{"compound": "Cu(001)/Ti2N(111) stack", "method": "ML-r2SCAN+rVV10", "remark": "this method failed a lab check", "work of separation [J/m²]": 2.86}
{"compound": "MgCd2Se3", "space_group": "Imm2", "method": "ML-r2SCAN+rVV10", "mean lattice thermal conductivity with one isotope of each element at 300 K by the Boltzmann equation in r2SCAN [W/(m K)]": 5.3}
{"compound": "LiZn2FeSe4", "space_group": "I-42m", "method": "ML-r2SCAN+rVV10", "bulk modulus [GPa]": 54}
{"compound": "H20C10N20O3F3", "space_group": "Pc", "method": "ML-r2SCAN+rVV10", "hole mass [m_e]": 14.0}